Properties predicted by machine learning for materials that may not exist (not calculations):

## NaCuS₅P (P2₁/c)
ML-r²SCAN+U results
remark: without LO-TO splitting
top zone-centre optical mode: 620 cm⁻¹

## a-Tb₀.₇Al₀.₃O₀.₉₁N₀.₃₉/germanium heterojunction
ML-r²SCAN with hybrid band edges results
remark: a learned potential made the glass; this method failed a lab check; 4f levels left out
conduction band offset (barrier for electrons): 2.01 eV

## MgCs₄SiTe₅ (C2)
ML-r²SCAN+rVV10 results
m_h: 2.95 m0

## Pt (Fm-3m), Sc in dilute solid solution
ML-r²SCAN results
ΔH_sol (elemental solute reference): -4.37 eV

## ordered SnTe₀.₂₅S₀.₇₅ (Pm), 300 K
ML-r²SCAN+rVV10 results
lattice thermal conductivity without isotope scattering: 1.37 W/m·K

## TaSiN (P4/nmm), (112) surface
ML-r²SCAN results
work function: 4.21 eV

## 1L-Sb₂Te₃ on a Ti₂CCl₂ electrode
ML-r²SCAN+rVV10 with HSE06 band edges results
remark: this method failed a lab check
Schottky barrier to the conduction band: 0.23 eV

## 1L-GeS on an indium(101) electrode
ML-r²SCAN+rVV10 results
energy per unit area to separate the interface into unrelaxed slabs: 0.49 J m-2

## bilayer of Sr₂CuO₂Br₂
ML-r²SCAN+rVV10 results
remark: this method failed a lab check
work of separation W_sep: 0.297 J m-2

## PuIn6BiSe2 (Pmmm)
ML-r²SCAN+rVV10 results
bulk modulus B_0: 39.4 GPa

## MnCa₃Cs₂H₁₀ (C2/m)
ML-r²SCAN results
low-frequency dielectric constant: 9.7

## ZrOSe (P4/nmm)
ML-HSE06 results
remark: without LO-TO splitting
top zone-centre optical mode: 570 cm⁻¹

## Mg₃Fe₃Ge₂ (P-1)
ML-r²SCAN results
formation energy: -0.04 eV/atom

## Ti₅Sn₃/6H-SiC(0001) interface
ML-r²SCAN results
specific interface energy γ_i: 1.45 J m-2

## 1L-ZrSe₃ on an yttrium(0001) electrode
ML-r²SCAN+rVV10 results
energy per unit area to separate the interface into unrelaxed slabs: 4.75 J m-2

## scheelite-type CaSeO₄, (101) slab, from the bulk band edges
ML-r²SCAN results
ionization energy: 6.78 eV

## Fd-3m YNi2(111) on R-3c InF3(01-12)
ML-r²SCAN+rVV10 results
remark: this method failed a lab check
W_sep: 3.81 J m-2

## YCuF₆ (R-3)
ML-r²SCAN results
low-frequency dielectric constant: 7.6

## Bi₂Si₂O₇ (C2/m)
ML-HSEsol results
formation energy: -2.15 eV/atom

## VPS₄ (Cmcm), (010) slab
ML-r²SCAN results
ionization energy: 5.94 eV

## Bi₂RaO₄ (C2/m), substitutional Pb on the Bi site (Pb_Bi)
ML-HSE06 results
remark: further charges may be stable
E(-/0) - E_VBM: 1.03 eV

## V2Pd5Pt5 (P3m1)
ML-HSE06 results
estimated band-gap energy: 0.00 eV

## InAuCu₂ (I4/mmm)
ML-r²SCAN results
plasma frequency: 8.47 eV

## glassy (B$_{2}$O$_{3}$)$_{0.451}$(SiO$_{2}$)$_{0.496}$(Al$_{2}$O$_{3}$)$_{0.053}$
ML-r²SCAN+rVV10 results
remark: a learned potential made the glass
density (d): 2.05 g/cm^3